Surrogate-model predictions

With estimated r²SCAN+rVV10, we obtain for monoclinic Sr$_2$B$_2$O$_5$(001) on a rhombohedral KLaO$_2$(10$\bar{1}$4) substrate a work of separation W$_{sep}$ of 0.9 J/m2.

With estimated r²SCAN+rVV10, we obtain for fcc Co(110) on an orthorhombic CuSbS$_2$(001) substrate (remark: this method failed a lab check: work of separation) a work of separation W$_{sep}$ of 2.3 J/m2.

Calculations on tetragonal TiAl(101) on a cubic AlAs(110) substrate with estimated r²SCAN+rVV10 (remark: this method failed a lab check: work of separation) yield a work of separation W$_{sep}$ of 1.9 J/m2.

Calculations on R-3m Sb(0001) on R-3c Cr2O3(0001) with estimated r²SCAN+rVV10 (remark: this method failed a lab check: work of separation) yield a work of separation W$_{sep}$ of 0.8 J/m2.

With estimated r²SCAN+rVV10, we obtain for orthorhombic PdGe(111) on a cubic Rb$_2$O(100) substrate (remark: this method failed a lab check: work of separation) a work of separation W$_{sep}$ of 0.6 J/m2.

With estimated r²SCAN+rVV10, we obtain for Zr(0001) on CaWO4(112) (scheelite structure) (remark: this method failed a lab check: a work of adhesion's change between two substrates) a work of separation W$_{sep}$ of 2.1 J/m2.

Calculations on the La(001)/MoB(110) (α-MoB type) interface with estimated r²SCAN+rVV10 (remark: this method has passed no lab check, and failed one on pairs that react) yield a work of separation W$_{sep}$ of 2.8 J/m2.

With estimated r²SCAN+rVV10, we obtain for tetragonal TiAl$_3$(001) on a C15 HfMo$_2$(100) substrate a work of separation W$_{sep}$ of 4.4 J/m2.

With estimated r²SCAN+rVV10, we obtain for P-6m2 MoC(10-10) on Cc BiScO3(010) (remark: this method failed a lab check: work of separation) a work of separation W$_{sep}$ of 1.7 J/m2.

With estimated r²SCAN+rVV10, we obtain for Heusler Co$_2$FeSi(110) on an orthorhombic CoGe$_2$(201) substrate a work of separation W$_{sep}$ of 3.3 J/m2.

Calculations on cubic PdCu$_3$(110) on a monoclinic CuAl(11$\bar{2}$) substrate with estimated r²SCAN+rVV10 yield a work of separation W$_{sep}$ of 3.5 J/m2.

Calculations on orthorhombic ZrSi(001) on a fergusonite GdNbO$_4$(010) substrate with estimated r²SCAN+rVV10 (remark: this method failed a lab check: work of separation) yield a work of separation W$_{sep}$ of 1.4 J/m2.

Calculations on tetragonal MoO$_2$(001) on an orthorhombic Co$_2$Si(001) substrate with estimated r²SCAN+rVV10 yield a work of separation W$_{sep}$ of 2.4 J/m2.

With estimated r²SCAN+rVV10, we obtain for cubic TiN(100) on a cubic GaSb(110) substrate (remark: this method failed a lab check: work of separation) a work of separation W$_{sep}$ of 0.7 J/m2.

Calculations on monoclinic Ir$_4$Si$_5$(001) on a delafossite PtCoO$_2$(01$\bar{1}$2) substrate with estimated r²SCAN+rVV10 yield a work of separation W$_{sep}$ of 3 J/m2.

Calculations on antifluorite Li$_2$O(111) on a monoclinic Ta$_2$O$_5$(100) substrate with estimated r²SCAN+rVV10 yield a work of separation W$_{sep}$ of 1.1 J/m2.

Calculations on L10 MnPt(001) on a cubic MgSe(100) substrate with estimated r²SCAN+rVV10 (remark: this method failed a lab check: work of separation) yield a work of separation W$_{sep}$ of 1.6 J/m2.

Calculations on bcc W(110) on a cubic V$_3$Ge(111) substrate with estimated r²SCAN+rVV10 yield a work of separation W$_{sep}$ of 4.9 J/m2.

Calculations on cubic YSe(100) on a hexagonal InGaO$_3$(11$\bar{2}$0) substrate with estimated r²SCAN+rVV10 (remark: this method failed a lab check: work of separation) yield a work of separation W$_{sep}$ of 2.5 J/m2.

With estimated r²SCAN+rVV10, we obtain for tetragonal NbAs(001) on a hexagonal YCu$_5$(0001) substrate a work of separation W$_{sep}$ of 3.4 J/m2.

With estimated r²SCAN+rVV10, we obtain for hexagonal Ti$_2$InN(0001) on an orthorhombic PtGe(011) substrate a work of separation W$_{sep}$ of 3.7 J/m2.

Calculations on fcc Co(110) on a hexagonal CdS(10$\bar{1}$0) substrate with estimated r²SCAN+rVV10 (remark: this method failed a lab check: work of separation) yield a work of separation W$_{sep}$ of 1.7 J/m2.

With estimated r²SCAN+rVV10, we obtain for P63/mmc Zr(0001) on P4/mmm MnPt(110) a work of separation W$_{sep}$ of 4.3 J/m2.

Calculations on Pm-3m Ti3AlN(110) on I4/mmm In(001) with estimated r²SCAN+rVV10 yield a work of separation W$_{sep}$ of 2.9 J/m2.

Calculations on the Li(110)/AlF$_3$(01$\bar{1}$2) (rhombohedral trifluoride type) interface with estimated r²SCAN+rVV10 (remark: this method failed a lab check: a work of adhesion's change between two substrates) yield a work of separation W$_{sep}$ of 1.2 J/m2.

Calculations on CrB-type NiB(010) on a β-PbF$_2$(111) substrate with estimated r²SCAN+rVV10 (remark: this method failed a lab check: work of separation) yield a work of separation W$_{sep}$ of 0.7 J/m2.

Calculations on 413 MAX phase AlTi$_4$N$_3$(0001) on an orthorhombic Cu$_2$GeTe$_3$(101) substrate with estimated r²SCAN+rVV10 yield a work of separation W$_{sep}$ of 3.1 J/m2.

With estimated r²SCAN+rVV10, we obtain for orthorhombic LaRh(010) on a fcc Th(110) substrate a work of separation W$_{sep}$ of 2 J/m2.

With estimated r²SCAN+rVV10, we obtain for delafossite PtCoO$_2$(11$\bar{2}$0) on a hexagonal YB$_2$(11$\bar{2}$0) substrate a work of separation W$_{sep}$ of 3 J/m2.

Calculations on rock-salt NdS(100) on a hexagonal NbSe$_2$(0001) substrate with estimated r²SCAN+rVV10 yield a work of separation W$_{sep}$ of 1.3 J/m2.

With estimated r²SCAN+rVV10, we obtain for bcc Li(110) on a tetragonal MoO$_2$(101) substrate a work of separation W$_{sep}$ of 2.9 J/m2.

Calculations on tetragonal MnPd(101) on an orthorhombic Ru$_5$Si$_3$(110) substrate with estimated r²SCAN+rVV10 yield a work of separation W$_{sep}$ of 4 J/m2.